Machine-learning estimates for possibly hypothetical materials (not first-principles results):

ML-r²SCAN+rVV10 run on a-(HfO2)0.47(MgO)0.44(BaO)0.09 (remark: a learned potential made the glass) finished: mass per unit volume = 6.79 g/cm3
ML-r²SCAN+rVV10 run on a-In19Ag15Te66 (at.%) (remark: a learned potential made the glass) finished: mass per unit volume = 6.29 g/cm3
ML-r²SCAN+rVV10 run on a-(SiO2)0.62(HfO2)0.22(SrO)0.16 (remark: a learned potential made the glass) finished: mass per unit volume = 4.09 g/cm3
ML-r²SCAN+rVV10 run on a-(HfO2)0.743(TiO2)0.209(Ta2O5)0.047 (remark: a learned potential made the glass) finished: mass per unit volume = 8.36 g/cm3
ML-r²SCAN+rVV10 run on a-(ZnO)0.82(SiO2)0.18 (remark: a learned potential made the glass) finished: mass per unit volume = 4.83 g/cm3
ML-r²SCAN+rVV10 run on a-Ge7Sb23S70 (at.%) (remark: a learned potential made the glass) finished: mass per unit volume = 3.38 g/cm3
ML-r²SCAN+rVV10 run on a-(Al2O3)0.368(SiO2)0.611(B2O3)0.021 (remark: a learned potential made the glass) finished: mass per unit volume = 2.62 g/cm3
ML-r²SCAN+rVV10 run on a-(Y2O3)0.25(ZrO2)0.35(TiO2)0.225(SiO2)0.175 (remark: a learned potential made the glass) finished: mass per unit volume = 4.73 g/cm3
ML-r²SCAN+rVV10 run on a-Ge14Te46Se40 (at.%) (remark: a learned potential made the glass) finished: mass per unit volume = 4.98 g/cm3
ML-r²SCAN+rVV10 run on amorphous Mg47Sb10S31In12 (remark: a learned potential made the glass) finished: mass per unit volume = 3.55 g/cm3
ML-r²SCAN+rVV10 run on a-(SnO2)0.632(SiO2)0.199(Al2O3)0.094(Ga2O3)0.076 (remark: a learned potential made the glass) finished: mass per unit volume = 5.27 g/cm3
ML-r²SCAN+rVV10 run on a-Ge48Te28Se24 (at.%) (remark: a learned potential made the glass) finished: mass per unit volume = 5.19 g/cm3
ML-r²SCAN+rVV10 run on a-Ga13As4Se83 (at.%) (remark: a learned potential made the glass) finished: mass per unit volume = 4.38 g/cm3
ML-r²SCAN+rVV10 run on amorphous In36Hf32Sn32 oxide (remark: a learned potential made the glass) finished: mass per unit volume = 7.61 g/cm3
ML-r²SCAN+rVV10 run on a-Si13Sb24Se63 (at.%) (remark: a learned potential made the glass) finished: mass per unit volume = 4.44 g/cm3
ML-r2SCAN run on W52Co37Zr11 metallic glass (at.%) (remark: a learned potential made the glass) finished: mass per unit volume = 14.46 g/cm3
ML-r²SCAN+rVV10 run on a-Al0.65Si0.35O0.37N0.87 (remark: a learned potential made the glass) finished: mass per unit volume = 3.09 g/cm3
ML-r2SCAN run on Ca83Ti9Cu8 metallic glass (at.%) (remark: a learned potential made the glass) finished: mass per unit volume = 2.05 g/cm3
ML-r2SCAN run on Co76Nb17Fe7 metallic glass (at.%) (remark: a learned potential made the glass) finished: mass per unit volume = 8.83 g/cm3
ML-r²SCAN+rVV10 run on a-W0.64B0.36O1.1N0.9 (remark: a learned potential made the glass) finished: mass per unit volume = 6.72 g/cm3
ML-r²SCAN+rVV10 run on a-Zr0.32La0.31Si0.2Hf0.17O0.74N0.74 (remark: a learned potential made the glass) finished: mass per unit volume = 6.13 g/cm3
ML-r²SCAN+rVV10 run on a-(BaO)0.55(SiO2)0.45 (remark: a learned potential made the glass) finished: mass per unit volume = 4.44 g/cm3
ML-r²SCAN+rVV10 run on a-Si0.68Zr0.32ON0.67 (remark: a learned potential made the glass) finished: mass per unit volume = 3.65 g/cm3
ML-r²SCAN+rVV10 run on a-(TiO2)0.601(SiO2)0.306(Y2O3)0.093 (remark: a learned potential made the glass) finished: mass per unit volume = 3.70 g/cm3
ML-r²SCAN+rVV10 run on a-Zn24Sb50Se26 (at.%) (remark: a learned potential made the glass) finished: mass per unit volume = 5.69 g/cm3
ML-r2SCAN run on Fe65Co13W7P15 metallic glass (at.%) (remark: a learned potential made the glass) finished: mass per unit volume = 8.51 g/cm3
ML-r²SCAN+rVV10 run on a-Hf0.56Si0.44O1.41N0.4 (remark: a learned potential made the glass) finished: mass per unit volume = 6.62 g/cm3
ML-r²SCAN+rVV10 run on amorphous Si51Hf37Ge12 oxynitride with 42% N (remark: a learned potential made the glass) finished: mass per unit volume = 5.67 g/cm3
ML-r²SCAN+rVV10 run on a-(B2O3)0.301(SiO2)0.496(Li2O)0.135(P2O5)0.068 (remark: a learned potential made the glass) finished: mass per unit volume = 2.16 g/cm3
ML-r²SCAN+rVV10 run on a-In2O3–ZnO–Ga2O3 (55 mol% In2O3, 33.3 mol% ZnO, 11.7 mol% Ga2O3) (remark: a learned potential made the glass) finished: mass per unit volume = 6.49 g/cm3
ML-r²SCAN+rVV10 run on a-Si0.92Mg0.08O1.19N0.49 (remark: a learned potential made the glass) finished: mass per unit volume = 2.57 g/cm3
ML-r²SCAN+rVV10 run on a-(SiO2)0.47(TeO2)0.42(SnO2)0.11 (remark: a learned potential made the glass) finished: mass per unit volume = 4.18 g/cm3